{"compound": "TaNb₆VP₃Rh₃ (100) surface", "space_group": "P1", "method": "ML-r2SCAN+rVV10", "surface energy γ [J/m²]": 2.6}
{"compound": "Ir host with Tl solute at T = 650 K", "method": "ML-r2SCAN", "free energy of grain boundary segregation [eV]": -1.1}
{"compound": "SnSi2As4", "space_group": "P-42m", "system": "Sn and As on each other's sites, charge: 0", "method": "ML-r2SCAN+rVV10", "site-exchange energy for two neighboring atoms [eV]": 1.2}
{"compound": "C18H12ClCu2N4O2", "space_group": "Ama2", "system": "(311) surface, from the bulk band edges", "method": "ML-r2SCAN+rVV10", "ionisation energy [eV]": 5.4}
{"compound": "TcCrP", "space_group": "Pnma", "method": "ML-r2SCAN", "ħω_p [eV]": 1.7}
{"compound": "Zr₂Ti₂SbAsP (111) surface", "space_group": "Pmm2", "method": "ML-PBEsol", "surface energy γ [J/m²]": 1.6}
{"compound": "NaInSe2", "space_group": "I-42d", "method": "ML-DD-RSH-CAM with spin-orbit coupling", "predicted energy gap [eV]": 3.0}
{"compound": "bilayer TaSe₂", "method": "ML-r2SCAN+rVV10", "remark": "this method failed a lab check", "interfacial work of separation [J/m²]": 0.36}